ML-r2SCAN+rVV10 gives PdSe2(001) covered by Hf2Si(211) (remark: this method failed a lab check) a work of separation of 2.33 J/m².
ML-r2SCAN+rVV10 gives Fm-3m Cs2ZrCl6(111) on P-3m1 PtS2(0001) (remark: this method failed a lab check) a work of separation of 0.25 J/m².
ML-r2SCAN+rVV10 predicts that W2C(010) covered by Rb2Se3(110), fit 3 (remark: this method failed a lab check) has a work of separation of 2.00 J/m².
ML-r2SCAN+rVV10 predicts that NbP(001) covered by NbSe2(0001) (remark: this method failed a lab check) has a work of separation of 2.62 J/m².
ML-r2SCAN+rVV10 gives cubic C(111) covered by Ba3Nb2O8(01-15) (remark: this method failed a lab check) a work of separation of 2.20 J/m².
ML-r2SCAN+rVV10 gives P63/mmc Ti2AlN(0001) on I-42d CuGaS2(110) (remark: this method failed a lab check) a work of separation of 3.14 J/m².
ML-r2SCAN+rVV10 predicts that TiN(100) covered by InGaP2(001) [zincblende (100)] (remark: this method failed a lab check) has a work of separation of 1.09 J/m².
ML-r2SCAN+rVV10 predicts that TiO2(101) (P4_2/mnm) covered by Co2Al9(101) (remark: this method failed a lab check) has a work of separation of 1.85 J/m².
ML-r2SCAN+rVV10 gives Bi2Se3O10(100) covered by W5Si3(110), fit 2 (remark: this method failed a lab check) a work of separation of 2.79 J/m².
ML-r2SCAN+rVV10 gives InP(110) covered by KErTe2(10-11) (remark: this method failed a lab check) a work of separation of 0.39 J/m².
ML-r2SCAN+rVV10 gives PbS(100) covered by Cu2ZnSnSe4(001) (remark: this method failed a lab check) a work of separation of 0.75 J/m².
ML-r2SCAN+rVV10 predicts that MgPSe3(0001) covered by cubic HfO2(111) (remark: this method failed a lab check) has a work of separation of 0.34 J/m².
ML-r2SCAN+rVV10 gives BaF2(110) covered by CuScO2(10-10) (remark: this method failed a lab check) a work of separation of 0.68 J/m².
ML-r2SCAN+rVV10 gives AgCoO2(0001) covered by Si(110) (remark: this method failed a lab check) a work of separation of 2.39 J/m².
ML-r2SCAN+rVV10 gives hexagonal GaN(10-10) covered by TiAl3(112) (remark: this method failed a lab check) a work of separation of 2.44 J/m².
ML-r2SCAN+rVV10 gives Xe(111) covered by SrGd2O4(100) (remark: this method failed a lab check) a work of separation of 0.18 J/m².
ML-r2SCAN+rVV10 gives C2/m MgV2O6(001) on Pbcn W2C(010) (remark: this method failed a lab check) a work of separation of 2.42 J/m².
ML-r2SCAN+rVV10 predicts that GeF2(011) covered by ZnTe(100) (remark: this method failed a lab check) has a work of separation of 0.38 J/m².
ML-r2SCAN+rVV10 gives Sc2Te3(001) covered by Cu(100) (remark: this method failed a lab check) a work of separation of 1.30 J/m².
ML-r2SCAN+rVV10 gives ZnSnP2(100) covered by InSe(0001) (P6_3/mmc) (remark: this method failed a lab check) a work of separation of 0.23 J/m².
ML-r2SCAN+rVV10 gives hexagonal CdS(0001)A covered by RbAu(110) (remark: this method failed a lab check) a work of separation of 0.81 J/m².
ML-r2SCAN+rVV10 gives R-3m Sb(01-15) on F-43m InP(110) (remark: this method failed a lab check) a work of separation of 0.52 J/m².
ML-r2SCAN+rVV10 gives hexagonal BN(0001) covered by GaPO4(10-10) (remark: this method failed a lab check) a work of separation of 0.19 J/m².
ML-r2SCAN+rVV10 gives Pm-3m PaIr3(110) on Pnma MgB4(100) (remark: this method failed a lab check) a work of separation of 3.46 J/m².
ML-r2SCAN+rVV10 predicts that CrO2(100) covered by Ta2B(001) (remark: this method failed a lab check) has a work of separation of 5.11 J/m².
ML-r2SCAN+rVV10 predicts that trigonal GeO2(10-11) covered by HoMg(110) (remark: this method failed a lab check) has a work of separation of 3.60 J/m².
ML-r2SCAN+rVV10 predicts that Fe(100) covered by Ir3Si4(100) (remark: this method failed a lab check) has a work of separation of 4.08 J/m².
ML-r2SCAN+rVV10 predicts that KPrTe2(10-14) covered by Ta2C(0001) (remark: this method failed a lab check) has a work of separation of 1.69 J/m².
ML-r2SCAN+rVV10 predicts that CaNb2O4(010) covered by Sb(0001) (remark: this method failed a lab check) has a work of separation of 0.88 J/m².
ML-r2SCAN+rVV10 gives Rh2P(100) covered by TiN(100) (remark: this method failed a lab check) a work of separation of 3.18 J/m².
ML-r2SCAN+rVV10 predicts that MgSc2S4(110) covered by Sr2SnS4(100) (remark: this method failed a lab check) has a work of separation of 0.82 J/m².
ML-r2SCAN+rVV10 predicts that P4/mmm CuAu(101) on Cmc21 Al4CO4(010) (remark: this method failed a lab check) has a work of separation of 0.96 J/m².